Machine-learning estimates, not calculations

Formula; Space group; System; Theory; Association energy for neutral pair from neutral constituents (energy cost of separating the pair) [eV]
Cu2O; Pn-3m; Ca on Cu's site next to Hf on Cu's site; surrogate HSE06; 1.06
baddeleyite (ZrO2); -; barium replacing zirconium neighboring silver replacing zirconium; surrogate HSE06; 1.37